Q: What does ML-HSE06 + spin-orbit coupling give for ZnTe0.375S0.625/In0.125Al0.3125Ga0.5625As0.625P0.375 on a (001) GaP substrate (remark: this method failed a lab check)?
A: The electron barrier from the first layer into the second is -0.08 eV.

Task: estimate the ML-r²SCAN result for a dilute Cr solute in 3C-silver.
Answer: heat of solution from its element 0.70 eV

Task: estimate the ML-r²SCAN result for intermetallic LaHo2HfRu (Cmcm).
Answer: shear modulus 25.5 GPa

Q: What does ML-r2SCAN+rVV10 with HSE06 band edges give for a film of tantalum nitride (10-10) (P-6m2) on orthorhombic barium titanate (100), fit 2 (remark: this method failed a lab check)?
A: The electron barrier is 0.54 eV.

Q: What does ML-HSE give for the (100) facet of barium lead chromium oxide (BaPbCr2O5) (P21/m) (from the bulk band edges)?
A: The ionization potential is 4.40 eV.

Task: estimate the ML-r²SCAN result for diamond(001) contacted by Ni2In3.
Answer: interface energy 4.54 J/m²

Q: What does ML-r2SCAN+rVV10 give for lithium zinc indium selenide (LiZnIn5Se9) (P-1)?
A: The estimated band gap is 1.21 eV.

Q: What does ML-r2SCAN+rVV10 give for a cubic gallium arsenide (110)/cubic BaMoO3(100) junction (remark: this method failed a lab check)?
A: The work of separation is 0.89 J/m².

Task: estimate the ML-r2SCAN+rVV10 result for a (100)-oriented K2ScBe2InF8 surface (P-1).
Answer: ionization potential 4.99 eV

Q: What does ML-r²SCAN give for largely disordered Al3Ir in contact with a-HfSiO4, with 2 interfacial O atoms per nm² (remark: a learned potential made the glass; this method failed a lab check)?
A: The effective work function is 3.95 eV.

Q: What does an ML model of a dielectric-dependent hybrid + spin-orbit coupling give for β-Ga1.75In0.25O3/β-Al0.25In0.5Ga1.25O3 on a (−201) β-Al1.5Ga0.5O3 substrate (remark: this method failed a lab check)?
A: The electron barrier from the first layer into the second is -0.04 eV.

Task: estimate the ML-r²SCAN result for aluminum antimonide in contact with a-SiO2 (remark: a learned potential made the glass).
Answer: unrelaxed work of separation 0.77 J/m²

Q: What does ML-r²SCAN give for Sr4Ti4Mn24Mo15Pd (Pmmm)?
A: The plasma frequency is 2.03 eV.

Task: estimate the ML-r²SCAN result for intermetallic Rh7Pd (Fm-3m).
Answer: bulk modulus 266 GPa

Task: estimate the ML-r²SCAN result for a (110)-oriented Li4TeO5 surface (I4/m) (from the bulk band edges).
Answer: ionization potential 6.07 eV

Q: What does ML-r2SCAN+rVV10 give for a cubic cesium hydride (100)/hexagonal indium nitride (0001)A junction (remark: this method failed a lab check)?
A: The work of separation is 1.24 J/m².

Task: estimate the ML-r²SCAN result for lithium thallium fluoride (Li3TlF6) (Pna21).
Answer: static permittivity 10.1

Task: estimate the ML-r2SCAN+rVV10 result for amorphous Al74La18Si8 oxide (remark: a learned potential made the glass).
Answer: formation energy -3.32 eV/atom

Task: estimate the ML-r²SCAN result for aluminum gallium gold nitride (Al6Ga9Au5N20) (Pban) (at 300 K).
Answer: isotopically pure lattice thermal conductivity 29.6 W/(m K)

Q: What does ML-r²SCAN give for Ag2GaBTe4 (I-4)?
A: The mean lattice thermal conductivity with one isotope of each element at 300 K by the Boltzmann equation in r2SCAN is 1.28 W/(m K).

Task: estimate the ML-r²SCAN result for Al3Os on amorphous Al2O3 (remark: a learned potential made the glass).
Answer: unrelaxed work of separation 1.77 J/m²

Task: estimate the ML-r²SCAN result for amorphous SiO2/HfO2 with an oxide layer of 75% B and 25% Y (remark: a learned potential made the glass; this method failed a lab check; the HfO2 is largely crystalline).
Answer: threshold shift -0.229 V

Task: estimate the ML-r2SCAN+rVV10 result for glassy Al0.85Nb0.15Ox (remark: a learned potential made the glass).
Answer: Young's modulus 151 GPa

Task: estimate the ML-r2SCAN+rVV10, quasi-harmonic to first order result for Hf3Zr5AlZn6 (F222).
Answer: mean linear thermal expansion at 300 K by r2SCAN 8.9 10⁻⁶/K